| crystal | symmetry | system | theory | result |
|---|---|---|---|---|
| magnesium zinc oxide MgZn2O3 | Cmc2_1 | temperature: 300 | ML-r2SCAN | average lattice thermal conductivity κL at room temperature without isotope scattering (Boltzmann transport equation, r2SCAN) 28.4 W/(m·K) |
| MgZn3HgSe5 | P21/c | temperature: 300 | ML-r2SCAN | average lattice thermal conductivity κL at room temperature without isotope scattering (Boltzmann transport equation, r2SCAN) 1.69 W/(m·K) |
| Ta2Sn3GeO12 | Pcca | - | ML-r2SCAN+rVV10 | average lattice thermal conductivity κL at room temperature without isotope scattering (Boltzmann transport equation, r2SCAN) 4.7 W/(m·K) |
| scandium gallium sulfide ScGaS3 | Cmc2_1 | - | ML-r2SCAN+rVV10 | average lattice thermal conductivity κL at room temperature without isotope scattering (Boltzmann transport equation, r2SCAN) 8.9 W/(m·K) |
| mercury zinc selenide HgZn2Se3 | Cc | - | ML-r2SCAN | average lattice thermal conductivity κL at room temperature without isotope scattering (Boltzmann transport equation, r2SCAN) 1.55 W/(m·K) |
| Ag1 Mg1 O4 P1 | Cmcm | temperature: 300 K | ML-r2SCAN | κL (isotopically pure) 3.8 W/(m·K) |
| Ba2Cu2Po3TeSe14 | Ama2 | at 300 K | ML-r2SCAN | κL (isotopically pure) 0.42 W/(m·K) |
| BaPr2NiO5 | Immm | at 300 K | ML-r2SCAN+U | κL (isotopically pure) 2.28 W/(m·K) |
| Ba4 O4 S4 Ti1 Zr1 | Pnma | temperature: 300 | ML-r2SCAN+rVV10 | average lattice thermal conductivity κL at room temperature without isotope scattering (Boltzmann transport equation, r2SCAN) 2.00 W/(m·K) |
| bismuth aluminum selenide BiAlSe3 | Pnma | temperature: 300 K | ML-r2SCAN+rVV10 | κL (isotopically pure) 1.58 W/(m·K) |
| rhodium uranium oxide Rh2UO6 | P4_2/mnm | - | ML-r2SCAN | average lattice thermal conductivity κL at room temperature without isotope scattering (Boltzmann transport equation, r2SCAN) 23.1 W/(m·K) |
| Ca3 Ge11 Pt2 S14 | P1 | temperature: 300 K | ML-r2SCAN+rVV10 | κL (isotopically pure) 1.05 W/(m·K) |
| Ba12LaPr3In4S24 | P-1 | at 300 K | ML-r2SCAN+rVV10 | κL (isotopically pure) 0.94 W/(m·K) |
| B4 O12 Ra1 Sb2 | C2/c | temperature: 300 K | ML-r2SCAN | κL (isotopically pure) 2.69 W/(m·K) |
| thallium copper chromium fluoride TlCuCrF6 | C2/c | temperature: 300 K | ML-r2SCAN+U | κL (isotopically pure) 0.91 W/(m·K) |
| dysprosium iodide DyI3 | Cmcm | temperature: 300 K | ML-r2SCAN+rVV10 | κL (isotopically pure) 1.34 W/(m·K) |
| Ba2Lu4ZrPbSe12 | P-1 | at 300 K | ML-r2SCAN+rVV10 | κL (isotopically pure) 1.18 W/(m·K) |
| As1 In3 Te4 Zn1 | P1 | - | ML-r2SCAN | average lattice thermal conductivity κL at room temperature without isotope scattering (Boltzmann transport equation, r2SCAN) 4.2 W/(m·K) |
| Ca1 Cs1 F2 H1 | P4/mmm | - | ML-r2SCAN | average lattice thermal conductivity κL at room temperature without isotope scattering (Boltzmann transport equation, r2SCAN) 3.3 W/(m·K) |
| Mg2OS | Pmmn | at 300 K | ML-r2SCAN | κL (isotopically pure) 9.3 W/(m·K) |
| Ag1 O6 Ra2 Sb1 | I4/m | temperature: 300 K | ML-r2SCAN | κL (isotopically pure) 2.32 W/(m·K) |
| barium palladium sulfide Ba3Pd2S | P6_3/mmc | temperature: 300 | ML-r2SCAN | average lattice thermal conductivity κL at room temperature without isotope scattering (Boltzmann transport equation, r2SCAN) 0.97 W/(m·K) |
| sodium cobalt platinum oxide NaCoPtO4 | Pnma | - | ML-r2SCAN | average lattice thermal conductivity κL at room temperature without isotope scattering (Boltzmann transport equation, r2SCAN) 22.8 W/(m·K) |
| AgCuAl2Se4 | I-4 | at 300 K | ML-r2SCAN | κL (isotopically pure) 1.79 W/(m·K) |